Estimates, from a fitted model

# ML-estimated highest optical phonon frequency [cm⁻¹]; ML-estimated thermal conductivity [W/(m K)]
Na10ZnAs4 | 249, 1.45
Nd3AuSe6 | 220, 0.83
Ta2Pd3S8 | 464, 4.22
Al7O12Sr | 903, 4.93
NiS1.6Se0.4 | 454, 4.35
FeAl2 | 427, 9.2
HgSnAs2 | 229, 2.86
Ba2MgSO6 | 962, 3.00